Estimated by a model fitted to DFT

* CuAu-I ordered InGaAs2, nearest-neighbor pair of Y at a Ga site and La at a Ga site, an ordered alloy: ML-HSE06 binding energy in the neutral charge state -0.1 eV
* monoclinic HfO2, nearest-neighbor pair of a K_i interstitial and boron on the hafnium site: estimated HSE06 (remark: shallow levels aren't counted) -1/-2 level relative to the VBM 5.07 eV
* GaSb-I, Be atom occupying a Ga lattice site paired with interstitial vanadium: estimated HSE06 complex binding energy (positive if bound) for neutral defects 1.07 eV
* zinc-blende GaAs, single Ti atom replacing Ga and Cl substituting for As side by side: surrogate HSE06 neutral binding energy 0.64 eV
* diamond-cubic Ge in Fd-3m, Zn on Ge's site next to interstitial O: ML-predicted HSE06 (remark: shallow levels aren't counted) transition level for -1/-2 relative to the VBM 0.1 eV
* rutile SnO2, Nb substituting for Sn beside Ca in place of one Sn atom: surrogate HSE06 binding energy of the complex formed via Ca_Sn(0) + Nb_Sn(+1) → Ca_Sn–Nb_Sn(+1) 0.64 eV
* 2H-MoS2 in P63/mmc, one Cu atom in an interstitial position immediately neighbouring substitutional S on the Mo site: ML-estimated HSE06 energy released by the reaction S_Mo(-1) + Cu_i(+1) → S_Mo–Cu_i(0) 1 eV
* MgO in Fm-3m, Y migration by the vacancy mechanism, rock-salt, on Mg's site, paired with a vacancy of Mg, charge -1: ML-predicted r2SCAN migration barrier 2.79 eV
* beta-Ga2O3 in C2/m, Cu on Ga's site next to Mg on Ga's site: ML-HSE06 (remark: shallow levels aren't counted) -1/-2 charge-state transition energy above the VBM 2.12 eV
* α-quartz SiO2 in P3221, complex of substitutional arsenic on the silicon sublattice and beryllium at a silicon site: estimated HSE06 association energy for As_Si(+1) + Be_Si(-1) → As_Si–Be_Si(0) 1.55 eV
* wurtzite GaN in P63mc, V_N defect as a nearest neighbour of Re occupying one Ga site: surrogate HSE06 (remark: shallow levels aren't counted) CBM-referenced depth of ε(+4/+3) 3.11 eV
* beta-Si3N4, single Fe interstitial with a single Si atom replacing N as its nearest neighbour: ML-predicted HSE06 binding energy (attraction positive) for Si_N(-1) + Fe_i(+1) → Si_N–Fe_i(0) 1.84 eV
* wurtzite ZnO, In_Zn-Ta_Zn pair: ML-estimated HSE06 (remark: shallow levels aren't counted) thermodynamic charge transition level (+4/+3) from the valence band 1.35 eV
* monoclinic ZrO2, barium substituting for zirconium next to hafnium substituting for zirconium: ML-estimated HSE06 (remark: shallow levels aren't counted) thermodynamic 0/-2 level above the valence band 1.59 eV
* 4H-SiC, Be-on-C substitution and Bi on the Si sublattice side by side: ML-predicted HSE06 Fermi-level-dependent binding energy at mid-gap 1.98 eV
* Hf0.5Zr0.5O2 in hafnia's polar orthorhombic form, with Hf and Zr in alternate (001) planes, nitrogen at an oxygen site paired with silicon in place of one zirconium atom: estimated HSE06 fixed-charge binding energy for N_O(+3) + Si_Zr(0) → N_O–Si_Zr(+3) 2.14 eV
* silicon, Al_Si-Cl_i complex: ML-estimated HSE06 binding energy evaluated at mid-gap 1 eV
* bixbyite Sc2O3, nearest-neighbor pair of W substituting for Sc and a Cl_O substitution: ML-estimated HSE06 (remark: shallow levels aren't counted) CBM-referenced depth of ε(-1/-2) 0.64 eV
* rhombohedral LaAlO3, Re at a site normally held by La adjacent to Y occupying one La site: ML-predicted HSE06 (remark: shallow levels aren't counted) E_C − ε(0/-1) 0.97 eV
* GaP in F-43m, migration of interstitial S, zinc-blende, charge +2: ML-r2SCAN hopping barrier for long-range diffusion 1.35 eV
* alpha-Al2O3 in R-3c, single C atom replacing O immediately neighbouring the Cu_Al substitutional defect: ML-HSE06 (remark: shallow levels aren't counted) thermodynamic -2/-3 level above the valence band 5.52 eV
* wurtzite BeO in P63mc, barium on the beryllium site paired with barium on the beryllium site: surrogate HSE06 energy gain upon Ba_Be(-2) + Ba_Be(0) → Ba_Be–Ba_Be(-2) 1.38 eV
* zinc-blende ZnSe in F-43m, P on Se's site next to interstitial N: ML-HSE06 (remark: shallow levels aren't counted) 0/-1 thermodynamic level (from VBM) 1.41 eV
* bixbyite In2O3, nearest-neighbor pair of Mg substituting for In and substitutional Be on the In sublattice: estimated HSE06 energy lowering upon pairing, Be_In(+1) + Mg_In(0) → Be_In–Mg_In(+1) 0.92 eV